Machine-learning estimates, not calculations

Calculations on a Be(0001) (P63/mmc)/MgPdF6(01-12) (R-3) junction with estimated r2SCAN+rVV10 (remark: this method failed a lab check: work of separation) yield an interface separation energy of 2.77 J/m2. With estimated r2SCAN+rVV10, we obtain for a CsH(100) (Fm-3m)/FeSi(100) (P213) junction an interface separation energy of 1.59 J/m2. With estimated r2SCAN+rVV10, we obtain for a SrHg(100) (Pm-3m)/Cu(111) (Fm-3m) junction an interface separation energy of 2.07 J/m2. Calculations on Cmcm ZrSi2(021) on Pm-3m Pd3Sn(110) with estimated r2SCAN+rVV10 yield an interface separation energy of 3.45 J/m2. Calculations on P63/mmc Tc(10-10) on P63/mmc Ti2InN(0001) with estimated r2SCAN+rVV10 yield an interface separation energy of 5.21 J/m2. With estimated r2SCAN+rVV10, we obtain for a Zr3Si(100) (P42/n)/ZnAl2O4(100) (Fd-3m) junction (remark: this method failed a lab check: work of separation) an interface separation energy of 3.47 J/m2. Calculations on a HfO2(100) (Pca21)/Ba2OTe(001) (P4/nmm) junction with estimated r2SCAN+rVV10 yield an interface separation energy of 0.86 J/m2. With estimated r2SCAN+rVV10, we obtain for a MgSiAs2(100) (I-42d)/SmSI(0001) (R-3m) junction an interface separation energy of 0.24 J/m2.